{"compound": "Ru", "space_group": "P63/mmc", "system": "(0001) surface", "method": "ML-RPBE", "N adsorption energy (RPBE) [eV]": -0.73}
{"compound": "triclinic C₁₁H₉F₂NO₂", "space_group": "P1̄, No. 2", "method": "ML-hybrid DFT (HSE06)", "estimated band gap E_g [eV]": 3.86}
{"compound": "tetragonal Sr₈ZrTi₇O₂₄", "space_group": "I4mm, No. 107", "method": "ML-DFT (r2SCAN)", "effective mass (holes) [m_e]": 1.76}
{"compound": "orthorhombic cobalt pyrovanadate", "space_group": "Fdd2, No. 43", "method": "ML-r2SCAN+U", "effective mass (holes) [m_e]": 9.0}